Machine-learning estimates, not calculations

monoclinic HfO2, Ni_i defect directly beside interstitial Mn by ML-estimated HSE06 -> binding energy for E_F pinned at the host's own trapped hole's level -2.95 eV
hexagonal La2O3, nearest-neighbour configuration of one B atom in place of a host La atom and K at an interstitial site by ML-HSE06 -> energy released by the reaction B_La(0) + K_i(+1) → B_La–K_i(+1) 0.66 eV
α-quartz SiO2, interstitial Fe beside Zr at a Si site by surrogate HSE06 (remark: shallow levels aren't counted) -> E_C − ε(+2/+1) 6.23 eV
wurtzite AlN, S in interstitial configuration with charge +2 by ML-estimated r2SCAN -> kinetic barrier to long-range diffusion 1.68 eV
zinc-blende GaAs in F-43m, nearest-neighbor pair of an extra, interstitial Li atom and a Sb atom occupying a Ga site by estimated HSE06 -> charge-conserving binding energy for Sb_Ga(+2) + Li_i(+1) → Sb_Ga–Li_i(+3) -0.67 eV
Y2O3, vacancy-mediated Hf_Y (V_Y partner) in the -2 charge state, bixbyite by estimated r2SCAN -> long-range migration barrier 3.17 eV
wurtzite ZnO, complex of the Zn interstitial and interstitial Cr at nearest-neighbour separation by ML-estimated HSE06 -> binding energy evaluated at the conduction band's bottom 0.83 eV
C in Fd-3m, complex of Ag in place of one C atom and an O atom at an interstitial site by ML-estimated HSE06 -> Fermi-level-dependent binding energy at the valence band's top 3.22 eV
bixbyite In2O3 in Ia-3, Ge on In's site next to interstitial C by surrogate HSE06 (remark: shallow levels aren't counted) -> +5/+3 thermodynamic level (from VBM) 1.2 eV
HfZrO4 in Pc, first-neighbour pair formed by Si at a site normally held by Hf and an interstitial Cr atom, an ordered alloy by ML-predicted HSE06 (remark: shallow levels aren't counted) -> thermodynamic +1/0 level above the valence band 3.82 eV
3C-GaP, F_i-H_i pair by estimated HSE06 -> binding energy for E_F pinned at the conduction band's bottom -0.17 eV
InGaZnO4 in P2/m, one Sn atom in place of a host In atom next to P substituting for Ga, an ordered alloy by surrogate HSE06 -> binding energy evaluated at mid-gap -0.58 eV
bulk hexagonal BN, interstitial B next to interstitial Cr by ML-estimated HSE06 -> pair binding energy at total charge 0 4.18 eV
beta-Ga2O3 in C2/m, Ag on Ga's site next to Ni on Ga's site by ML-estimated HSE06 -> energy released by the reaction Ag_Ga(+1) + Ni_Ga(+1) → Ag_Ga–Ni_Ga(+2) 0.21 eV
theta-Al2O3 in C2/m, nearest-neighbour pair of Cl occupying one O site and substitutional Y on the Al site by ML-HSE06 -> binding energy (positive if they attract) (between neutral defects) 0.47 eV
gallium nitride (GaN), complex of vanadium in an interstitial position and a K-on-Ga substitution by ML-estimated HSE06 -> binding energy (positive if they attract) (Fermi level at the conduction band's bottom) 1.41 eV